Estimated by a model fitted to DFT

formula & theory & remark & interface separation energy [J/m^2] \\
\hline
BaNbO3 (110) on an AlInP2 (112) [zincblende (110)] substrate & ML-predicted r2SCAN+rVV10 & this method failed a lab check: work of separation & 1.52 \\